Learned estimates of DFT results for possibly hypothetical materials (not first-principles results).

compound	symmetry	case	theory	ionization potential [eV]
orthorhombic TiO$_2$ (110) surface	P222$_1$, #17	from the bulk band edges	ML-HSE06	8.42
Sn2FeGeS4	Pmn21	(110) surface, from the bulk band edges	ML-r²SCAN	4.85
monoclinic Li$_4$Y$_3$BN$_2$O$_7$ (021) surface	Cc, #9	from the bulk band edges	ML-HSE06	5.05
orthorhombic ScCrS$_3$ (010) surface	Pnma, #62	from the bulk band edges	ML-r²SCAN	6.00
monoclinic GaVO$_4$ (100) surface	C2/m, #12	from the bulk band edges	ML-HSE06	10.31
monoclinic Sb$_3$AsS$_6$ (100) surface	P2$_1$/m, #11	from the bulk band edges	ML-r2SCAN+rVV10	5.25
tetragonal KTlMgF$_4$ (101) surface	I4mm, #107	from the bulk band edges	ML-HSE06	6.54
Ag2SiO3	P-3m1	(01-11) surface, from the bulk band edges	ML-r²SCAN	5.40